A fitted model's guesses for materials that may not exist:

Crystal	Symmetry	Theory	low-frequency dielectric constant
LaNd$_{3}$V$_{2}$O$_{11}$	P-1	ML-r²SCAN	15
CsK$_{2}$MgF$_{5}$	P-1	ML-r²SCAN	7
K$_{2}$Cu$_{5}$Si$_{4}$O$_{14}$	P-1	ML-PBEsol+U	7
CaV$_{4}$O$_{8}$	C2	ML-r2SCAN+U and HSE06	15
ZnMgF$_{5}$	P-1	ML-PBEsol+U	8
BaRaAsRhO$_{6}$	P1	ML-r2SCAN+U	15
KNaRu2O6	P4/mmm	ML-r²SCAN	79
Ca3F4	Fdd2	ML-r²SCAN	10
WAs$_{2}$O$_{8}$	P2$_{1}$2$_{1}$2	ML-r2SCAN and r2SCAN+rVV10	9
Rb$_{2}$Al$_{2}$GeTeO$_{9}$	P2$_{1}$/m	ML-HSE	8
ordered Ge$_{0.2}$Si$_{0.8}$C	I-4	ML-r²SCAN	10
NaCaBiTh3O3F12	Cc	ML-r2SCANh	16
Mg$_{3}$Be$_{2}$ZnSe$_{6}$	I-42d	ML-r2SCAN and r2SCAN+rVV10	8
GaTi3Si3O12N	R3	ML-r²SCAN	15
Ba$_{2}$PbF$_{8}$	Cm	ML-r²SCAN	10
K2CuNbS4	Fddd	ML-r²SCAN	8